Estimates, from a fitted model

# ML-estimated band gap energy [eV]; ML-estimated highest zone-center phonon frequency [cm⁻¹]; ML-estimated ion-clamped dielectric constant; ML-estimated total thermal conductivity [W/(m K)]; ML-estimated Young's modulus [GPa]
Cs₃LiSn₃I₃Cl₇ = 2.39 249 4.19 0.31 20
Ge₂.₇Se₀.₃Sb₂O₉ = 3.82 926 3.66 2.4 69
Ga2Se0.39Te2.61 = 1.17 258 8.5 1.8 46
SmCrSe₂ClO₆ = 3.11 841 3.66 1.8 73
Sc₂CoW₂S₈ = 0.73 418 10.8 2.9 110
Ce4GeS4Se4 = 1.77 325 6.5 0.9 77
K₆CdGe₄P₈ = 1.73 418 6.4 1.6 40
Y₃In₀.₉₅Pr₀.₀₅Sn₂Se₈ = 1.16 228 9.7 0.62 64